{"formula": "Ca9LaY2Au12", "sg": "No. 123", "xc": "ML-r2SCAN meta-GGA", "estimated E_gap [eV]": 0.00}
{"formula": "CuHg2ScTe4", "sg": "No. 31", "xc": "ML-r2SCAN+rVV10", "estimated E_gap [eV]": 0.81}